an ML model of a dielectric-dependent hybrid + spin-orbit coupling gives Ba0.5Sr0.5Hf0.75Ti0.25O3/potassium niobate, strained to LSAT (001) (remark: this method failed a lab check) a hole barrier from the first layer into the second of -0.06 eV.
an ML model of a dielectric-dependent hybrid + spin-orbit coupling predicts that CaZrxHf1−xO3 (x = 0.75)/calcium stannate, strained to SrTiO3 (001) (remark: this method failed a lab check) has a hole barrier from the first layer into the second of 0.42 eV.
an ML model of a dielectric-dependent hybrid + spin-orbit coupling gives β-(AlxGa1−x)2O3 (x = 0.375)/β-(InxGa1−x)2O3 (x = 0.125), strained to β-AlGaO3 (−201) (remark: this method failed a lab check) a hole barrier from the first layer into the second of -0.33 eV.
an ML model of a dielectric-dependent hybrid + spin-orbit coupling gives β-Al0.5In0.25Ga1.25O3/β-(AlxGa1−x)2O3 (x = 0.75), strained to β-Al0.75In0.5Ga0.75O3 (−201) (remark: this method failed a lab check) a hole barrier from the first layer into the second of 0.48 eV.